Predictions of a model fitted to DFT for real and hypothetical materials (not first-principles results)

compound; space group; functional; ħω_p [eV]
CaNi2Ga; P63/mmc; ML-r2SCAN; 5.2
CaLa2BiN; No. 2; ML-r²SCAN+rVV10; 2.6
Zr5Ir2Bi2; Cmce; ML-r2SCAN; 2.1
ZrPd2Ca5; No. 139; ML-r2SCAN; 2.3
Ta3NbMg; P-1; ML-r2SCAN; 3.3
Na6TlSb4; C2/c; ML-r²SCAN+rVV10; 0.9
Ba5Sr10P3Rh3; No. 164; ML-r2SCAN; 1.4
La2Rh8As; No. 38; ML-r2SCAN; 3.4
NaAg2AlSe4; I222; ML-r²SCAN+rVV10; 2.2
La2Cr2Cu3Ru; No. 4; ML-r2SCAN; 1.9
La2MnAgAs; No. 123; ML-r2SCAN; 2.9
La3V2CrAu12; No. 148; ML-r2SCAN; 2.3